* Sr2Cu7Si4Ru (space group P-3m1): ML-r2SCAN meta-GGA smallest intraband plasma frequency 1.70 eV
* Sn3GaY4 (space group No. 25): ML-r2SCAN meta-GGA smallest intraband plasma frequency 1.80 eV
* VTaTiB6 (space group No. 187): ML-r2SCAN meta-GGA smallest intraband plasma frequency 5.19 eV
* ordered La3In0.5Al0.5 (space group No. 123): ML-r2SCAN meta-GGA smallest intraband plasma frequency 3.49 eV
* W4Rh4Pt2CuMn2 (space group No. 139): ML-r2SCAN meta-GGA smallest intraband plasma frequency 1.95 eV
* SnCu2 (space group No. 165): ML-r2SCAN meta-GGA smallest intraband plasma frequency 6.17 eV
* Pd5AuAl4 (space group No. 123): ML-r2SCAN meta-GGA smallest intraband plasma frequency 5.71 eV
* RhPtRu5Ga3 (space group No. 65): ML-r2SCAN meta-GGA smallest intraband plasma frequency 3.10 eV
* BiGaInCa2 (space group No. 11): ML-r2SCAN+rVV10 smallest intraband plasma frequency 1.53 eV
* BaCa2ScAu4 (space group R-3m): ML-r2SCAN meta-GGA smallest intraband plasma frequency 2.80 eV
* Mn6AuRu (space group I-4c2): ML-r2SCAN meta-GGA smallest intraband plasma frequency 2.32 eV
* Zn2Ga2Ca (space group No. 139): ML-r2SCAN meta-GGA smallest intraband plasma frequency 5.91 eV